Machine-learning estimates for materials that may not exist (not simulated directly).

| Formula | Symmetry | Functional | Volume-normalized absorption cross section of a small nanosphere in water (700–1350 nm) [μm²/μm³] |
|---|---|---|---|
| CoRu3Y3 | Cmcm, no. 63 | ML-r2SCAN | 3.89 |